Machine-learning estimates, not calculations

{"formula": "P63/mmc Zn(0001) on P212121 ZnO2H2(001)", "xc": "surrogate r2SCAN+rVV10", "remark": "this method failed a lab check: work of separation", "work of separation [J/m²]": 0.81}
{"formula": "trigonal nickel ditelluride (0001)/tetragonal dititanium nitride (111) junction", "xc": "surrogate r2SCAN+rVV10", "work of separation [J/m²]": 2.52}
{"formula": "beryllium aluminate (101) covered by cobalt (0001)", "xc": "surrogate r2SCAN+rVV10", "remark": "this method failed a lab check: a work of adhesion's change between two substrates", "work of separation [J/m²]": 1.38}
{"formula": "P3121 Te(10-10) on P-3m1 AgScSe2(10-10)", "xc": "surrogate r2SCAN+rVV10", "work of separation [J/m²]": 0.29}
{"formula": "α-Th (111)/cubic Li2AgSb (110) junction", "xc": "surrogate r2SCAN+rVV10", "remark": "this method failed a lab check: work of separation", "work of separation [J/m²]": 1.63}
{"formula": "orthorhombic scandium monosilicide (001)/cubic calcium sulfide (100) junction", "xc": "surrogate r2SCAN+rVV10", "remark": "this method failed a lab check: work of separation", "work of separation [J/m²]": 0.66}
{"formula": "hexagonal technetium (0001)/tetragonal tantalum tetratelluride (100) junction", "xc": "surrogate r2SCAN+rVV10", "work of separation [J/m²]": 1.51}
{"formula": "orthorhombic molybdenum digermanide (101)/rutile-type iridium oxide (101) junction", "xc": "surrogate r2SCAN+rVV10", "work of separation [J/m²]": 2.65}
{"formula": "cubic calcium (111)/fcc copper (110) junction", "xc": "surrogate r2SCAN+rVV10", "work of separation [J/m²]": 2.49}
{"formula": "anti-ThCr2Si2-type La2BiO2 (101)/orthorhombic Sr2SnS4 (100) junction", "xc": "surrogate r2SCAN+rVV10", "remark": "this method failed a lab check: work of separation", "work of separation [J/m²]": 0.88}
{"formula": "tetragonal chromium dioxide (101)/α-Ta (100) junction", "xc": "surrogate r2SCAN+rVV10", "work of separation [J/m²]": 4.7}
{"formula": "I4/mmm WSi2(001) on P4/mbm V3B2(201)", "xc": "surrogate r2SCAN+rVV10", "work of separation [J/m²]": 4.2}
{"formula": "niobium pentoxide (110) covered by vanadium (110)", "xc": "surrogate r2SCAN+rVV10", "remark": "this method failed a lab check: a work of adhesion's change between two substrates", "work of separation [J/m²]": 3.11}
{"formula": "CuAu-type NbIr (110)/hexagonal tungsten disulfide (0001) junction", "xc": "surrogate r2SCAN+rVV10", "remark": "this method failed a lab check: work of separation", "work of separation [J/m²]": 1.6}
{"formula": "face-centered cubic lead (100)/hexagonal close-packed lutetium (0001) junction", "xc": "surrogate r2SCAN+rVV10", "work of separation [J/m²]": 2.13}
{"formula": "monoclinic tantalum triselenide (10-1)/orthorhombic tungsten diphosphide (010) junction", "xc": "surrogate r2SCAN+rVV10", "work of separation [J/m²]": 0.26}
{"formula": "Pm-3m PdCu3(100) on R-3m LiCoO2(10-14)", "xc": "surrogate r2SCAN+rVV10", "remark": "this method failed a lab check: work of separation", "work of separation [J/m²]": 1.68}
{"formula": "hexagonal YGa2 (10-11)/orthorhombic zinc monoarsenide (010) junction", "xc": "surrogate r2SCAN+rVV10", "remark": "this method failed a lab check: work of separation", "work of separation [J/m²]": 1.52}
{"formula": "rutile-type iridium oxide (110)/cubic ruthenium ditelluride (100) junction", "xc": "surrogate r2SCAN+rVV10", "remark": "this method failed a lab check: work of separation", "work of separation [J/m²]": 2.01}
{"formula": "orthorhombic niobium monoboride (010)/tetragonal palladium sulfide (001) junction", "xc": "surrogate r2SCAN+rVV10", "remark": "this method failed a lab check: work of separation", "work of separation [J/m²]": 4.05}
{"formula": "body-centered cubic potassium (110)/face-centered cubic nickel (100) junction", "xc": "surrogate r2SCAN+rVV10", "work of separation [J/m²]": 1.15}
{"formula": "Pm-3m TmTl(100) on P63mc MoN(10-10)", "xc": "surrogate r2SCAN+rVV10", "work of separation [J/m²]": 3.66}
{"formula": "D03 triiron silicide (110)/fcc copper (110) junction", "xc": "surrogate r2SCAN+rVV10", "work of separation [J/m²]": 3.37}
{"formula": "tetragonal Ta3B2 (111)/tetragonal Nb3B2 (111) junction", "xc": "surrogate r2SCAN+rVV10", "work of separation [J/m²]": 7.32}
{"formula": "C49-structured titanium disilicide (001) covered by titanium (0001)", "xc": "surrogate r2SCAN+rVV10", "remark": "this method has passed no lab check, and failed one on pairs that react", "work of separation [J/m²]": 4.1}
{"formula": "P4/nmm PbBrF(001) on C2/m Ga4GeO8(20-1)", "xc": "surrogate r2SCAN+rVV10", "work of separation [J/m²]": 0.39}
{"formula": "hexagonal Zr5Si3 (10-10)/tetragonal tin dioxide (100) junction", "xc": "surrogate r2SCAN+rVV10", "remark": "this method failed a lab check: work of separation", "work of separation [J/m²]": 5.15}
{"formula": "cubic holmium monotelluride (100)/B32 LiGa (111) junction", "xc": "surrogate r2SCAN+rVV10", "work of separation [J/m²]": 0.8}
{"formula": "I-42m Cu2CdSiTe4(001) on F-43m SiC(100)", "xc": "surrogate r2SCAN+rVV10", "work of separation [J/m²]": 2.22}
{"formula": "fluorite-type dysprosium dihydride (110)/fluorite-type PtIn2 (110) junction", "xc": "surrogate r2SCAN+rVV10", "work of separation [J/m²]": 1.63}
{"formula": "rhombohedral bismuth (0001)/cubic gallium nitride (110) junction", "xc": "surrogate r2SCAN+rVV10", "remark": "this method failed a lab check: work of separation", "work of separation [J/m²]": 0.52}
{"formula": "cubic TmAu (100)/NaCl-type erbium arsenide (100) junction", "xc": "surrogate r2SCAN+rVV10", "work of separation [J/m²]": 2}